* rhombohedral YHf$_3$Rh$_4$ (space group R-3m): ML-r²SCAN G-modulus 40.9 GPa
* Cu2ZnO4 (space group I41/a): ML-r²SCAN G-modulus 56 GPa
* VSiMo4Pd4 (space group Pmmm): ML-r²SCAN G-modulus 104 GPa
* monoclinic RuAl$_2$C$_3$ (space group C2/m): ML-r²SCAN G-modulus 138 GPa
* tetragonal VGeSi (space group P4/nmm): ML-r²SCAN G-modulus 129 GPa
* orthorhombic Ba$_3$Sr$_9$Bi$_2$Se$_4$I$_6$ (space group Amm2): ML-r2SCAN+rVV10 G-modulus 16.8 GPa
* Ti2Pt2Zn (space group P4/mbm): ML-r²SCAN G-modulus 60 GPa
* SrLa2Ga9Cu6 (space group Immm): ML-r²SCAN G-modulus 50 GPa